# Neural-network predictions (not calculations)

crystal	space group	case	theory	defect formation energy E_form of a closely spaced antisite pair [eV]
CoAl2S4 (cobalt aluminum sulfide)	I-4	Co and Al on each other's sites, charge: 0	ML-r2SCAN	0.81